Formula & Space group & System & Theory & Remark & Result \\
\hline
Bi₇ScO₁₂ & C2/c & vacant O site & ML-r2SCAN with HSE06 band edges & further charges may be stable & transition level above valence band (0/-1) 2.9 eV \\
CoHfSc₂C₃ & P312 & - & ML-DFT-PBEsol & - & formation energy -0.5 eV/atom \\
WNiSr₂O₆ & P2₁/c & - & ML-DFT-r2SCAN & - & electronic permittivity 4.7 \\
NaEu₄C₃N₆I₃ & P-3m1 & - & ML-DFT-r2SCAN & - & mean electron effective mass 0.9 m_e \\
glassy zirconium lanthanum silicon oxide (La/(Zr+La+Si) = 0.23, Si/(Zr+La+Si) = 0.19) & - & - & ML-DFT-r2SCAN & a learned potential made the glass & static dielectric constant 20 \\
Be₃CoTi₄(11-20) & R-3m & - & ML-DFT-r2SCAN & - & work function 4.2 eV \\
Mo₂CaO₇ & R-3 & - & ML-DFT-r2SCAN & - & estimated band gap 4.4 eV \\
Bi₂PbSe₄(100) & Pnma & - & ML-r2SCAN+rVV10 & - & ionization energy 5.2 eV \\
Co₃Zn₃N₂(210) & P4₂/nmc & - & ML-DFT-r2SCAN & - & work function 4.4 eV \\
In₀.₂₅Al₀.₁₈₇₅Ga₀.₅₆₂₅As–InₓAl₁₋ₓP (x = 0.125) heterointerface on GaAs₀.₉₃₇₅Sb₀.₀₆₂₅(001) & - & - & ML-HSE06+SOC & this method failed a lab check & hole barrier from the first layer into the second 0.8 eV \\
Ga₂Ti₃Sc₂S₂N₄(013) & Amm2 & - & ML-r2SCAN+rVV10 & - & surface energy 1.3 J/m2 \\
AlGaKI₃(001) & P2₁/m & - & ML-r2SCAN+rVV10 & - & surface energy 0.2 J/m2 \\
Zr₃F₄Cl₂ & P31m & - & ML-DFT-r2SCAN & - & estimated band gap 1.0 eV \\
glassy silicon zinc oxide (Si₀.₇₉Zn₀.₂₁O₁.₇₉) & - & - & ML-DFT-r2SCAN & a learned potential made the glass & static dielectric constant 4.9 \\
Ta₂Sr₂O₇ & Imma & - & ML-r2SCAN, without spin-orbit coupling, over all directions & - & mean electron effective mass 0.8 m_e \\
In₀.₉₃₇₅Ga₀.₀₆₂₅As₀.₈₇₅P₀.₁₂₅–In₀.₁₂₅Al₀.₈₇₅As₀.₅Sb₀.₅ heterointerface on GaAs(001) & - & - & ML-HSE06+SOC & this method failed a lab check & hole barrier from the first layer into the second -0.1 eV \\